# Neural-network predictions for possibly hypothetical materials (not simulated directly)

When In5CuSe8 [C2] is calculated with ML-r²SCAN, the rigidity modulus is 17.9 GPa.
We ran ML-r²SCAN on Nb5K3O14 [P-1] and found that its rigidity modulus is 36.8 GPa.